These calculated values have been blurred a little, so none is exact.

When an Y–Y defect pair (Y_Zr–Y_Zr) in ordered Hf0.5Zr0.5O2 (Pc, chemically ordered alloy) is treated with approximate HSE06, the binding energy (positive if they attract) (Y_Zr(-1) + Y_Zr(-1) → Y_Zr–Y_Zr(-2)) is -0.2 eV.
Approximate PBE0 | a vacancy–Al defect pair (V_In–Al_Zn) in InGaZnO4 (indium gallium zinc oxide) (P2/m, chemically ordered alloy) (remark: Al_Zn–v_In(+1) can rearrange into a lower defect; the host may rearrange around Al_Zn–v_In(+1); Al_Zn–v_In can rearrange into a lower defect; the host may rearrange around v_In(0)) | binding energy (positive if they attract) (Al_Zn(+1) + v_In(0) → Al_Zn–v_In(+1)) | 0.5 eV
The approximate HSE06 prediction for the binding energy (positive if they attract) (Ca_Hf(-2) + v_O(+2) → Ca_Hf–v_O(0)) of Ca on Hf's site next to a vacancy of O in monoclinic HfO2 (P21/c) is 1.81 eV.
Approximate r2SCAN predicts the binding energy (positive if they attract) (Fe_Ga(-1) + v_N(+1) → Fe_Ga–v_N(0)) for Fe on Ga's site next to a vacancy of N in wurtzite GaN (P63mc) to be 1.49 eV.
If you need the binding energy (positive if they attract) (Si_Hf(-2) + Ta_Hf(0) → Si_Hf–Ta_Hf(-2)) for a Ta–Si defect pair (Ta_Hf–Si_Hf) in monoclinic hafnium(IV) oxide (P2_1/c) (remark: some electrons of Si_Hf–Ta_Hf(-2) may be the host's own; some electrons of Si_Hf(-2) may be the host's own), approximate r2SCAN gives about 0.2 eV.
Going by approximate HSE06, the binding energy (positive if they attract) (Fermi level at the conduction band's bottom) for a vacancy–O defect pair (V_P–O_P) in zinc-blende indium monophosphide (remark: the host may rearrange around O_P–v_P(0)) should be about 0.70 eV.
We consider a Zn–Zn defect pair (Zn_Cu–Zn_Cu) in cuprite (red copper oxide), for which the approximate r2SCAN binding energy (positive if they attract) (Zn_Cu(0) + Zn_Cu(+1) → Zn_Cu–Zn_Cu(+1)) is about 0.35 eV.
Note on Se on Si's site next to Te on Si's site in diamond cubic Si (Fd-3m): binding energy (positive if they attract) (Se_Si(+1) + Te_Si(+1) → Se_Si–Te_Si(+2)) with approximate HSE06 is 1.6 eV.
The binding energy (positive if they attract) (Fermi level at mid-gap) obtained with approximate HSE06 for a W–O defect pair (W_Mo–O_S) in 2H-moly disulfide is -0.04 eV.
With the approximate PBE0 functional, the binding energy (positive if they attract) (S_N(+1) + v_B(0) → S_N–v_B(+1)) for S on N's site next to a vacancy of B in BN (F-43m) works out to 2.1 eV.
With exchange and correlation described by approximate HSE06, the binding energy (positive if they attract) (Fermi level at mid-gap) for F on O's site next to N on O's site in ZrSiO4 (I41/amd) is 0.8 eV.
In the approximate PBE0 description of Hf on Al's site next to Mg on Al's site in rhombohedral LaAlO3 (R-3c), the binding energy (positive if they attract) (Hf_Al(+1) + Mg_Al(0) → Hf_Al–Mg_Al(+1)) is about -0.22 eV.
At the approximate r2SCAN level, the binding energy (positive if they attract) (Si_Hf(0) + F_i(0) → Si_Hf–F_i(0)) for Si on Hf's site next to interstitial F in monoclinic HfO2 (P21/c) (remark: the host may rearrange around Si_Hf–F_i(0); Si_Hf–F_i can rearrange into a lower defect; the host may rearrange around F_i(0); F_i can rearrange into a lower defect) is 0.53 eV.
